Formula & Symmetry & System & Method & Remark & Result \\
\hline
monoclinic ZnIn$_{2}$Te$_{4}$ (zinc indium telluride) & P2$_{1}$/m & In vacancy (VIn), at the defect's most favorable μ limit & ML-r2SCAN with HSE06 band edges & further charges may be stable & defect formation energy at the valence band maximum (q = +2) 1.4 eV \\
monoclinic Li$_{2}$CeTe$_{3}$ (lithium cerium telluride) & C2/m & - & ML-r2SCAN+rVV10 shifted to the HSE06 gap & - & n$_{∞}$ 3.1 \\
orthorhombic CaSmGdPdO$_{6}$ & Pna2$_{1}$ & - & ML-DFT-r2SCAN & - & average phonon wavenumber 320 cm-1 \\
trigonal BaNbO$_{2}$N & P3$_{1}$ & at 300 kelvin & ML-DFT-r2SCAN & - & thermal diffusivity α (lattice only) 1.7 mm²/s \\